Calculated results with some random noise added

{"compound": "zinc-blende gallium arsenide", "system": "gallium-site silicon next to an arsenic-site vacancy", "method": "approximate HSE06 hybrid DFT", "remark": "Si_Ga–v_As(-1) can rearrange into a lower defect; Si_Ga–v_As can rearrange into a lower defect; v_As can rearrange into a lower defect", "binding energy (positive if they attract) (Si_Ga(+1) + v_As(-1) + e⁻ → Si_Ga–v_As(-1)) [eV]": 0.72}
{"compound": "4H-SiC", "space_group": "P63mc", "system": "As on Si's site next to a vacancy of C", "method": "approximate HSE06 hybrid DFT", "binding energy (positive if they attract) (As_Si(+1) + v_C(-2) → As_Si–v_C(-1)) [eV]": 2.33}
{"compound": "baddeleyite-type hafnium oxide", "system": "hafnium-site lanthanum next to hafnium-site scandium", "method": "approximate HSE06 hybrid DFT", "binding energy (positive if they attract) (La_Hf(-1) + Sc_Hf(-1) → La_Hf–Sc_Hf(-2)) [eV]": 0.19}
{"compound": "wurtzite AlN", "space_group": "P63mc", "system": "Hf on Al's site next to a vacancy of Al", "method": "approximate HSE06 hybrid DFT", "remark": "v_Al can rearrange into a lower defect", "binding energy (positive if they attract) (Hf_Al(+1) + v_Al(-2) → Hf_Al–v_Al(-1)) [eV]": 1.68}
{"compound": "theta-alumina", "system": "oxygen-site fluorine next to oxygen-site fluorine", "method": "approximate HSE06 hybrid DFT", "binding energy (positive if they attract) (Fermi level at the conduction band's bottom) [eV]": 0.17}
{"compound": "wurtzite gallium nitride", "system": "nitrogen-site sulfur next to a gallium-site vacancy", "method": "approximate HSE06 hybrid DFT", "remark": "S_N–v_Ga can rearrange into a lower defect", "binding energy (positive if they attract) (between neutral defects) [eV]": 4.54}
{"compound": "IGZO (InGaZnO₄)", "space_group": "#10", "system": "fluorine at an interstitial site next to fluorine at an interstitial site, ordered arrangement of the alloy atoms", "method": "approximate HSE06 hybrid DFT", "remark": "F_i can rearrange into a lower defect", "binding energy (positive if they attract) (Fermi level at the valence band's top) [eV]": 1.54}
{"compound": "α-quartz SiO2", "space_group": "P3221", "system": "Zr on Si's site next to a vacancy of Si", "method": "approximate HSE06 hybrid DFT", "remark": "Zr_Si–v_Si(-2) can rearrange into a lower defect; Zr_Si–v_Si(-2) may not be converged; Zr_Si–v_Si can rearrange into a lower defect; the host may rearrange around v_Si(-2)", "binding energy (positive if they attract) (Zr_Si(0) + v_Si(-2) → Zr_Si–v_Si(-2)) [eV]": 2.66}
{"compound": "hexagonal lanthanum oxide", "space_group": "#164", "system": "lanthanum-site aluminum next to interstitial oxygen", "method": "approximate HSE06 hybrid DFT", "binding energy (positive if they attract) (Al_La(+1) + O_i(0) → Al_La–O_i(+1)) [eV]": 0.25}
{"compound": "boron arsenide (BAs)", "space_group": "#216", "system": "diffusion of interstitial titanium, zinc-blende, singly positive, unpaired electrons: 3", "method": "approximate r2SCAN meta-GGA", "remark": "If the spin changes on the way, to 1 unpaired electrons, the barrier in r2SCAN could be as low as 2.75 eV; If the spin changes on the way, to 1 unpaired electrons, the barrier in HSE06 could be as low as 2.76 eV", "migration barrier (in all three dimensions) [eV]": 3.86}
{"compound": "zirconia (ZrO₂)", "space_group": "#14", "system": "diffusion of interstitial germanium, monoclinic, net charge +4", "method": "approximate r2SCAN meta-GGA", "migration barrier (within the (1 0 0) plane) [eV]": 2.36}
{"compound": "silicon-I", "system": "substitutional gold next to substitutional nitrogen", "method": "approximate HSE06 hybrid DFT", "remark": "at or just beyond a band edge in HSE06", "transition level above valence band (-1/-2) [eV]": 1.95}
{"compound": "h-BN", "space_group": "P63/mmc", "system": "C on B's site next to O on N's site", "method": "approximate HSE06 hybrid DFT", "binding energy (positive if they attract) (Fermi level at mid-gap) [eV]": -1.59}
{"compound": "zinc-blende SiGe", "system": "germanium-site phosphorus next to a silicon-site vacancy, ordered arrangement of the alloy atoms", "method": "approximate HSE06 hybrid DFT", "transition level above valence band (+1/0) [eV]": 0.08}
{"compound": "rutile GeO2", "space_group": "P42/mnm", "system": "N on O's site", "method": "approximate HSE06 hybrid DFT", "remark": "the host may rearrange around N_O(+4)", "transition level below conduction band (+4/0) [eV]": 3.26}
{"compound": "YOF", "space_group": "R-3m", "system": "Co migration by the interstitial mechanism, rhombohedral, charge +1, unpaired electrons: 2", "method": "approximate r2SCAN meta-GGA", "remark": "In r2SCAN the search met a form with two or more host atoms on other elements' sites, 1.6 eV under the path's top", "migration barrier (within the (0 0 1) plane) [eV]": 2.47}
{"compound": "fluorite ceria", "system": "cerium-site scandium next to an oxygen-site vacancy", "method": "approximate HSE06 hybrid DFT", "remark": "a lower state of Sc_Ce–v_O(0) may be missing", "transition level above valence band (+1/0) [eV]": 2.55}
{"compound": "zinc-blende indium phosphide", "space_group": "#216", "system": "indium-site silicon next to indium-site tin", "method": "approximate HSE06 hybrid DFT", "binding energy (positive if they attract) (Si_In(+1) + Sn_In(+1) → Si_In–Sn_In(+2)) [eV]": -0.31}
{"compound": "HZO (HfZrO₄)", "space_group": "#7", "system": "oxygen-site fluorine next to zirconium-site lanthanum, ordered arrangement of the alloy atoms", "method": "approximate HSE06 hybrid DFT", "binding energy (positive if they attract) (F_O(+1) + La_Zr(0) → F_O–La_Zr(+1)) [eV]": -0.07}